| Formula | Symmetry | Case | Method | Remark | Result |
|---|---|---|---|---|---|
| stack with a mixed oxide of cerium (75%) and gadolinium (25%) between amorphous SiO2 and amorphous HfO2 | - | - | ML-r2SCAN | a learned potential made the glass; this method failed a lab check; the HfO2 is largely crystalline | ΔV_th -0.478 V |
| bilayer CoSe | - | - | ML-r²SCAN+rVV10 | this method failed a lab check | W_sep 0.380 J/m² |
| TaVGeC(0001) slab | P63mc | - | ML-r2SCAN | - | WF 5.14 eV |
| Rb9Zr3Sc9In8As2Se33 | P4/nmm | - | ML-HSE06 | - | estimated band gap E_g 1.26 eV |
| ScInS3 (scandium indium sulfide) | Cmc21 | Nb_{Sc} | ML-r²SCAN+rVV10 with HSE06 band edges | further charges may be stable | transition level ε(0/1-) measured from the VBM 2.07 eV |
| crystalline ZrAlN2 on amorphous Al2O3 with 2 O/nm² between them | - | - | ML-r2SCAN | a learned potential made the glass; this method failed a lab check | effective metal work function 3.17 eV |
| In2CoF8 | C2/m | - | ML-r2SCAN | - | E_f -2.62 eV atom⁻¹ |
| VReGe4 | P6422 | - | ML-r2SCAN | - | B_0 167 GPa |
| TiNb2Te4 (titanium niobium telluride) | C2/m | - | ML-r2SCAN | - | G-modulus 41.2 GPa |
| C3H2F3N3S | P21/c | - | ML-r²SCAN+rVV10 | - | effective mass of holes 8.1 m_0 |
| ZnAu deposited on amorphous HfSiO4, with 7 O/nm² at the interface | - | - | ML-r2SCAN | a learned potential made the glass; this method failed a lab check | effective metal work function 5.38 eV |
| KGaSi2S6(010) slab | Fdd2 | - | ML-r2SCAN | - | ionization energy 5.77 eV |